Surrogate-model predictions

formula & theory & remark & result \\
\hline
Co$_2$MnSn(100)/cubic carbon(111) stack & surrogate r²SCAN+rVV10 & this method failed a lab check: work of separation & separation work 5.1 J m-2 \\
Fm-3m Ir(100) on Pbam Y4C5(010) & surrogate r²SCAN+rVV10 & - & separation work 4.5 J m-2 \\
scandium arsenide (100)/ruthenium diphosphide (101) stack & surrogate r²SCAN+rVV10 & this method failed a lab check: work of separation & separation work 1.5 J m-2 \\
scandium monogermanide (001)/yttrium niobate (010) stack & surrogate r²SCAN+rVV10 & this method failed a lab check: work of separation & separation work 1.3 J m-2 \\
dimolybdenum carbide (010)/lithium zinc nitride (110) stack & surrogate r²SCAN+rVV10 & this method failed a lab check: work of separation & separation work 2.9 J m-2 \\
Cu$_6$Sn$_5$(001)/palladium ditelluride (0001) stack & surrogate r²SCAN+rVV10 & - & separation work 1.1 J m-2 \\
OsAl$_2$(001)/dicalcium silicate (100) stack & surrogate r²SCAN+rVV10 & - & separation work 1.2 J m-2 \\
I4/mcm Ni2B(211) on F-43m BP(100) & surrogate r²SCAN+rVV10 & this method failed a lab check: work of separation & separation work 3.7 J m-2 \\
hafnium(10-11)/silver indium selenide (101) stack & surrogate r²SCAN+rVV10 & this method failed a lab check: work of separation & separation work 2.6 J m-2 \\
SrTl(110)/ruthenium diantimonide (010) stack & surrogate r²SCAN+rVV10 & this method failed a lab check: work of separation & separation work 1.5 J m-2 \\
dinickel germanide (101)/thorium tetrachloride (100) stack & surrogate r²SCAN+rVV10 & this method failed a lab check: work of separation & separation work 0.4 J m-2 \\
Ta$_5$B$_6$(010)/palladium diantimonide (100) stack & surrogate r²SCAN+rVV10 & - & separation work 2.5 J m-2 \\
strontium disulfide (001)/rhodium(III) sulfide (100) stack & surrogate r²SCAN+rVV10 & - & separation work 1.2 J m-2 \\
Al(001) on YB-ended YB2(11−21) (aluminium diboride structure) & surrogate r²SCAN+rVV10 & this method has passed no lab check, and failed one on pairs that react & ideal work of separation (W$_{sep}$) 2.5 J m-2 \\
scandium(0001) on top of V-terminated trivanadium silicide (001) (A15 structure) & surrogate r²SCAN+rVV10 & this method has passed no lab check, and failed one on pairs that react & ideal work of separation (W$_{sep}$) 3.5 J m-2 \\
P63/mmc WSe2(0001) on P-4m2 AlInP2(100) [zincblende (110)] & surrogate r²SCAN+rVV10 & - & separation work 0.3 J m-2 \\
hafnium ditelluride (0001)/strontium molybdate (101) stack & surrogate r²SCAN+rVV10 & this method failed a lab check: work of separation & separation work 0.3 J m-2 \\
ScPd$_3$(111)/CoGa(110) stack & surrogate r²SCAN+rVV10 & - & separation work 3.3 J m-2 \\
vanadium(110) on top of titanium carbide (110) (rock salt structure) & surrogate r²SCAN+rVV10 & this method has passed no lab check, and failed one on pairs that react & ideal work of separation (W$_{sep}$) 5.7 J m-2 \\
barium calcium tungstate (101)/copper gallium sulfide (101) stack & surrogate r²SCAN+rVV10 & - & separation work 0.9 J m-2 \\
beryllium(0001)/magnesium hydride (101) stack & surrogate r²SCAN+rVV10 & this method failed a lab check: work of separation & separation work 1.1 J m-2 \\
rhombohedral molybdenum disulfide (0001)/RbSmSe$_2$(0001) stack & surrogate r²SCAN+rVV10 & - & separation work 0.3 J m-2 \\
CuZn(110) on top of magnesium fluoride (110) (rutile structure) & surrogate r²SCAN+rVV10 & this method failed a lab check: a work of adhesion's change between two substrates & ideal work of separation (W$_{sep}$) 0.5 J m-2 \\
ruthenium(10-10)/mercuric fluoride (100) stack & surrogate r²SCAN+rVV10 & this method failed a lab check: work of separation & separation work 2.5 J m-2 \\
indium(001)/Pt$_2$Ge(10-11) stack & surrogate r²SCAN+rVV10 & - & separation work 2.6 J m-2 \\
Im-3m Mo(110) on Cmcm Pd3S(110) & surrogate r²SCAN+rVV10 & - & separation work 3.9 J m-2 \\
niobium arsenide (101)/vanadium monoboride (111) stack & surrogate r²SCAN+rVV10 & - & separation work 3.5 J m-2 \\
body-centered cubic tungsten(110)/dinickel silicide (100) stack & surrogate r²SCAN+rVV10 & - & separation work 4.8 J m-2 \\
Pm-3m TbMg(110) on P-3m1 SrMg2N2(0001) & surrogate r²SCAN+rVV10 & this method failed a lab check: work of separation & separation work 1.2 J m-2 \\
beryllium(0001) on top of Nb-terminated Nb$_2$AlC(0001) (211 MAX structure) & surrogate r²SCAN+rVV10 & this method has passed no lab check, and failed one on pairs that react & ideal work of separation (W$_{sep}$) 4.6 J m-2 \\
sodium selenide (110)/scandium fluoride (110) stack & surrogate r²SCAN+rVV10 & - & separation work 0.9 J m-2 \\
Fd-3m LaMg2(111) on I41/amd Sn(110) & surrogate r²SCAN+rVV10 & - & separation work 2.4 J m-2 \\